Surrogate-model predictions

When Sc on Be's site next to Ti on Be's site in wurtzite BeO is calculated with ML-predicted HSE06 (remark: shallow levels aren't counted), the transition level above valence band (-1/-2) is 8.79 eV.

We ran estimated HSE06 on the Au_C-V_Si pair in 4H-SiC and found that its binding energy associated with Au_C(-1) + v_Si(-1) → Au_C–v_Si(-2) is 3.77 eV.